# Neural-network predictions for real and hypothetical materials (not simulated directly)

SrCaMnTiO6 (Pm) by ML-r2SCAN+U → mean electron mass 0.55 electron masses
RbKAg₂Br₄ (No. 23) by ML-r2SCAN+rVV10 → mean electron mass 0.41 electron masses
Na2PuSbS4 (P2/m) by ML-r2SCAN+rVV10 → mean electron mass 11.4 electron masses
CdP₄O₁₁ (No. 64) by ML-r²SCAN → mean electron mass 0.58 electron masses
YMg5SnGeAs4P3 (I-4) by ML-HSE06 + spin-orbit coupling → mean electron mass 0.46 electron masses
Ba3P2Se8 (P-3m1) by ML-r2SCAN+rVV10 → mean electron mass 0.37 electron masses
SrCuTi(PO₄)₃ (No. 161) by ML-r²SCAN → mean electron mass 12.5 electron masses
Rb₂ZnBe₂Se₄ (No. 12) by ML-r²SCAN → mean electron mass 0.42 electron masses
Rb₄PbSiS₆ (No. 8) by ML-r2SCAN+rVV10 → mean electron mass 1.35 electron masses
TlMgVCl₆ (No. 15) by ML-r2SCAN+U+rVV10 → mean electron mass 8.0 electron masses
LuTaV₂O₆ (No. 146) by ML-r2SCAN+U → mean electron mass 4.9 electron masses
Ba2Ga(OH)7 (C2/c) by ML-r²SCAN → mean electron mass 0.45 electron masses
K2La2IrO7 (R-3c) by ML-r²SCAN → mean electron mass 7.5 electron masses
TiAlSi₂C₃N (No. 2) by ML-r²SCAN → mean electron mass 0.64 electron masses
RbW₂O₂F₉ (No. 13) by ML-r2SCAN+rVV10 → mean electron mass 23.1 electron masses
BiVO₃ (No. 14) by ML-r²SCAN → mean electron mass 3.4 electron masses
Sc₂Al₄WO₁₂ (No. 148) by ML-r²SCAN → mean electron mass 4.3 electron masses
SrCaS2 (P4/mmm) by ML-r2SCAN+rVV10 → mean electron mass 0.42 electron masses
Tm5Te2Se3O20 (P21) by ML-r2SCAN+U → mean electron mass 11.4 electron masses
CaNb2Sn2As2O13 (C2/m) by ML-HSE06 with spin-orbit coupling where it matters, over all directions → mean electron mass 1.26 electron masses
Ra2VH11PbBr11N3 (C2/m) by ML-r2SCAN+U+rVV10 → mean electron mass 12.9 electron masses
Ca₂ZnTeO₆ (No. 146) by ML-r²SCAN → mean electron mass 0.43 electron masses
cobalt(III) oxyfluoride (CoOF) (No. 31) by ML-r²SCAN → mean electron mass 3.6 electron masses
CdAl₄P₄S (No. 82) by ML-r²SCAN → mean electron mass 0.43 electron masses
actinium sesquioxide (Ac₂O₃) (No. 84) by ML-r²SCAN → mean electron mass 0.45 electron masses
LiScOTe (No. 129) by ML-r²SCAN → mean electron mass 1.54 electron masses
KSnO₂ (No. 2) by ML-r2SCAN+rVV10, without spin-orbit coupling, over all directions → mean electron mass 0.86 electron masses
Ra2PuO4 (Pbam) by ML-r²SCAN → mean electron mass 9.2 electron masses
HgTa2O6 (Pbcn) by ML-r²SCAN → mean electron mass 1.40 electron masses
Ga₂SiO₅ (No. 58) by ML-HSE06 with spin-orbit coupling where it matters, over all directions → mean electron mass 0.38 electron masses
BaSO4 (I-42m) by ML-r²SCAN → mean electron mass 0.55 electron masses
C₉H₁₀N₂ (No. 4) by ML-r2SCAN+rVV10 → mean electron mass 4.5 electron masses